ML-DFT (r2SCAN) gives LaMnSm3S7 (P63) (remark: without LO-TO splitting) a highest Γ-point phonon frequency of 345 cm⁻¹.
ML-DFT (r2SCAN) predicts that SnAg2ZnTe2S2 (P42/m) (remark: without LO-TO splitting) has a highest Γ-point phonon frequency of 325 cm⁻¹.
ML-r2SCANh gives IrPbO4 (I-4) (remark: without LO-TO splitting) a highest Γ-point phonon frequency of 773 cm⁻¹.
ML-DFT-PBEsol predicts that Ga3InO6 (I4/mmm) (remark: without LO-TO splitting) has a highest Γ-point phonon frequency of 766 cm⁻¹.
ML-r2SCAN+rVV10 gives Co2SnS (I-42d) (remark: without LO-TO splitting) a highest Γ-point phonon frequency of 401 cm⁻¹.
ML-DFT (r2SCAN) predicts that YCaON (P4/mmm) (remark: without LO-TO splitting) has a highest Γ-point phonon frequency of 397 cm⁻¹.
ML-r2SCAN+rVV10 gives W2SeO3 (P3m1) (remark: without LO-TO splitting) a highest Γ-point phonon frequency of 708 cm⁻¹.
ML-DFT (r2SCAN) gives barium trimolybdate (BaMo3O10) (P21/c) (remark: without LO-TO splitting) a highest Γ-point phonon frequency of 985 cm⁻¹.
ML-r2SCAN+U gives niobium titanium phosphate (TiNb(PO4)3) (Pc) (remark: without LO-TO splitting) a highest Γ-point phonon frequency of 1288 cm⁻¹.
ML-PBE0 predicts that CaO3 (Aea2) (remark: without LO-TO splitting) has a highest Γ-point phonon frequency of 962 cm⁻¹.
ML-DFT (r2SCAN) gives Co3Sr2Sb2O2 (Imma) (remark: without LO-TO splitting) a highest Γ-point phonon frequency of 511 cm⁻¹.
ML-DFT (r2SCAN) predicts that SrGa4S7 (Pmn21) (remark: without LO-TO splitting) has a highest Γ-point phonon frequency of 418 cm⁻¹.
ML-DFT (r2SCAN) predicts that Pt6AgCu2S12 (Pmmm) (remark: without LO-TO splitting) has a highest Γ-point phonon frequency of 407 cm⁻¹.
ML-r2SCAN+U gives RhFe5B2O12 (P21/m) (remark: without LO-TO splitting) a highest Γ-point phonon frequency of 1168 cm⁻¹.
ML-DFT (r2SCAN) gives CoMnB (Fd-3m) (remark: without LO-TO splitting) a highest Γ-point phonon frequency of 626 cm⁻¹.
ML-r2SCAN+rVV10 predicts that Mg2(CH2O2N)(BO3) (P21) (remark: without LO-TO splitting) has a highest Γ-point phonon frequency of 3775 cm⁻¹.
ML-r2SCAN+rVV10 predicts that InGaBr3 (Pc) (remark: without LO-TO splitting) has a highest Γ-point phonon frequency of 256 cm⁻¹.
ML-DFT (r2SCAN) predicts that CaSbAsO6 (P-31c) (remark: without LO-TO splitting) has a highest Γ-point phonon frequency of 725 cm⁻¹.
ML-r2SCAN+rVV10 predicts that AgYBaS3 (P21/m) (remark: without LO-TO splitting) has a highest Γ-point phonon frequency of 290 cm⁻¹.
ML-r2SCAN+rVV10 gives Zn4CdSe5 (R3m) (remark: without LO-TO splitting) a highest Γ-point phonon frequency of 244 cm⁻¹.
ML-HSEsol gives Cd2SrO3 (Fdd2) (remark: without LO-TO splitting) a highest Γ-point phonon frequency of 534 cm⁻¹.
ML-DFT (r2SCAN) gives CaSiAs2 (I-42d) (remark: without LO-TO splitting) a highest Γ-point phonon frequency of 405 cm⁻¹.
ML-DFT (r2SCAN) predicts that Re2ZrN3 (Immm) (remark: without LO-TO splitting) has a highest Γ-point phonon frequency of 659 cm⁻¹.
ML-DFT (r2SCAN) gives Sn6SiO8 (P63mc) (remark: without LO-TO splitting) a highest Γ-point phonon frequency of 868 cm⁻¹.
ML-r2SCAN+rVV10 predicts that SrBaF2 (C2/m) (remark: without LO-TO splitting) has a highest Γ-point phonon frequency of 276 cm⁻¹.
ML-r2SCAN+U predicts that FeAs2O6 (P-31m) (remark: without LO-TO splitting) has a highest Γ-point phonon frequency of 735 cm⁻¹.
ML-DFT (r2SCAN) predicts that Ga2ZnGeN4 (I-42m) (remark: without LO-TO splitting) has a highest Γ-point phonon frequency of 723 cm⁻¹.
ML-DFT (r2SCAN) predicts that zinc chromate (ZnCrO4) (I41/a) (remark: without LO-TO splitting) has a highest Γ-point phonon frequency of 963 cm⁻¹.
ML-r2SCAN0 predicts that ScZn2BiO6 (R3) (remark: without LO-TO splitting) has a highest Γ-point phonon frequency of 672 cm⁻¹.
ML-r2SCAN+U+rVV10 gives FeSeF7 (R-3m) (remark: without LO-TO splitting) a highest Γ-point phonon frequency of 657 cm⁻¹.
ML-r2SCAN+U gives LaMoP2O8 (P-3m1) (remark: without LO-TO splitting) a highest Γ-point phonon frequency of 1165 cm⁻¹.
ML-r2SCAN+rVV10 predicts that SrCeP2S8 (P42/mbc) (remark: without LO-TO splitting) has a highest Γ-point phonon frequency of 600 cm⁻¹.